formula	symmetry	functional	predicted VBM–CBM gap [eV]
MnCoIr6	P4/mmm	ML-DFT-r2SCAN	0.00
CuRh9Mo2	P4/mmm	ML-DFT-r2SCAN	0.00